Surrogate-model predictions for materials that may not exist (not calculations):

Cs₂BeBr₄(010) surface (Pnma); ML-r²SCAN+rVV10; surface energy 0.20 J/m²
a-(TeO₂)₀.₇₄₉(HfO₂)₀.₁₆₄(SiO₂)₀.₀₆₂(Bi₂O₃)₀.₀₂₆; ML-r²SCAN+rVV10 (remark: a learned potential made the glass); Young's modulus 52.1 GPa
Ca₆Mg₂Co₅Cu₁₅B₈Sb₄ (P1); ML-r2SCAN; plasma frequency 2.26 eV
a-(Al₂O₃)₀.₅₇₁(BaO)₀.₃₁₉(P₂O₅)₀.₁₀₉; ML-r²SCAN+rVV10 (remark: a learned potential made the glass); Young's modulus 80 GPa